Compound	Theory	Remark	Result
glassy arsenic-tellurium-selenium (23 at.% As, 37 at.% Te and 40 at.% Se)	ML-r2SCAN+D3	a learned potential made the glass	estimated electronic band gap ignoring tail states 1.2 eV
glassy Si$_{29.4}$Mg$_{3.9}$Y$_{3.1}$Al$_{2.3}$O$_{42.3}$N$_{19}$	ML-DFT-r2SCAN	a learned potential made the glass	estimated energy gap including band tails 3.6 eV
amorphous C80Sr20 oxynitride with 28% N	ML-DFT-r2SCAN	a learned potential made the glass	estimated energy gap including band tails 2.8 eV
glassy Si$_{17.4}$Sr$_{15.8}$Ti$_{5.4}$O$_{61.4}$	ML-DFT-r2SCAN	a learned potential made the glass	estimated energy gap including band tails 3.5 eV
melt-quenched amorphous SiSrTaOx (Si:Sr:Ta = 86:11:3)	ML-DFT-HSE06	a learned potential made the glass	estimated energy gap including band tails 5.5 eV
glassy germanium-silicon-tellurium (32 at.% Ge, 20 at.% Si and 48 at.% Te)	ML-r2SCAN+D3	a learned potential made the glass	estimated electronic band gap ignoring tail states 1.1 eV
glassy Si$_{28.4}$Sc$_{5.2}$Sr$_{3.3}$O$_{53.7}$N$_{9.5}$	ML-DFT-HSE06	a learned potential made the glass	estimated energy gap including band tails 4.7 eV
amorphous As89Sc11 oxide	ML-DFT-HSE06	a learned potential made the glass	estimated energy gap including band tails 4.5 eV